Calculated results with some random noise added

crystal	system	functional	remark	binding energy (positive if they attract) (N_O(+5) + H_i(+1) → N_O–H_i(+6)) [eV]
monoclinic HfO2	N on O's site next to interstitial H	approximate HSE06	the host may rearrange around N_O–H_i(+6); N_O–H_i(+6) may not be converged; N_O(+5) may not be converged	-0.95